Rough figures, taken from calculations and perturbed at random.

Using approximate HSE06 (Ansatz, on a learned potential's structure, coarse mesh), we find that the segregation energy per defect for a (21-30) grain boundary in Ru with O in hole 1 is about -2.2 eV.
For a Σ = 11 (113) grain boundary in cobalt modeled in a 2-fold cell with an interstitial nitrogen impurity at site 1, the segregation energy per defect expected from approximate r2SCAN (VASP) is about -0.50 eV.
When a Σ3(112) grain boundary in Cu with O in hole 1 and O in hole 2 and O for its tight atom is treated with approximate r²SCAN, the segregation energy per defect is about -1.50 eV.
Next is a Σ5(210) CSL boundary in Ir decorated with Si at interstice no. 1, where approximate HSE06 (Ansatz, on a learned potential's structure, mesh ang: 24) puts the segregation energy per defect at about -1.56 eV.
Question: For a Σ13(134) boundary in iridium with carbon occupying interstice 3 and with fluorine and nitrogen replacing the host atoms at the loose and tight sites respectively, what is the segregation energy per defect in approximate r2SCAN (Ansatz, on a learned potential's structure, mesh ang: 32)? Answer: -1.05 eV.
The table lists the approximate r²SCAN segregation energy per defect for a Σ5(210) boundary in copper modeled in a 2-fold cell with an interstitial silicon impurity at site 1 as about -0.47 eV.
[approximate LDA (VASP, on a learned potential's structure, mesh ang: 32)] The segregation energy per defect for a Σ13(510) CSL boundary in Cu with solute C placed interstitially at site no. 2 is about -0.56 eV.
With the approximate r²SCAN functional, the segregation energy per defect for the ruthenium (10-14) grain boundary interstitially co-doped with carbon (sites 1 and 3) and oxygen (site 2) works out to about -1.64 eV.
Based on approximate r2SCAN (VASP, on a learned potential's structure, cutoff ev: 450, mesh ang: 32, semicore: True), the segregation energy per defect for a Σ13(510) grain boundary in Mo with C at interstitial site 1 and O at the roomy substitutional site is estimated at about -1.62 eV.
Within approximate r2SCAN (Ansatz, on a learned potential's structure, mesh ang: 24), the segregation energy per defect for the Mo Σ5(310) grain boundary with substitutional O at the tight site comes to about -2.2 eV.
Evaluating the segregation energy per defect for a Σ11(113) grain boundary in Rh with Si for its tight atom with approximate r2SCAN (VASP, on a learned potential's structure, mesh ang: 32) gives about -0.09 eV.
Density functional theory with approximate r2SCAN (Ansatz, on a learned potential's structure, mesh ang: 24) puts the segregation energy per defect for a 3-fold supercell of the Σ3(112) tungsten grain boundary with hydrogen in interstice 1 and silicon replacing the host atom at the spacious site at about -0.24 eV.
Within approximate r2SCAN (VASP, on a learned potential's structure, cutoff ev: 450, mesh ang: 32, semicore: True), the segregation energy per defect for a Σ13(510) GB in W with S_i at site 3 and S_W at the tight site (×2 cell) comes to about -2.2 eV.
We consider a Σ5(210) CSL boundary in Cu decorated with C at interstice no. 1, for which the approximate r²SCAN segregation energy per defect is -1.02 eV.
